Output of a DFT surrogate for materials that may not exist:

Task: estimate the ML-r2SCAN+rVV10 result for the (101) surface of monoclinic Tl2NpGeSe4 [P2/m].
Answer: ionization potential 4.71 eV

Task: estimate the ML-r2SCAN+rVV10 result for hexagonal Sr3Ca3As4 [P6_3mc] (remark: without LO-TO splitting).
Answer: top optical phonon 231 cm⁻¹